ML estimates for real and hypothetical materials (not first-principles results)

Compound & Symmetry & System & Method & Remark & Result \\
\hline
Ba3CaTi4O12 & I4mm & O migration by the vacancy mechanism, charge: -2, path: the easiest & ML-HSE06 on a learned potential's paths & - & migration barrier 0.51 eV \\
SnGeO$_4$ & Cmmm & $\mathrm{Sb_{Ge}}$ center & ML-DD-RSH-CAM & further charges may be stable & E(0/1+) - E$_{VBM}$ 4.26 eV \\